Task: estimate the ML-r2SCAN result for monoclinic CaNpO4 (C2/m, no. 12).
Answer: electron effective mass 3.7 m₀

Q: What does ML-r2SCAN give for tetragonal Na2ZnPdO4 (I-42m, no. 121)?
A: The high-frequency dielectric constant ε∞ is 5.51.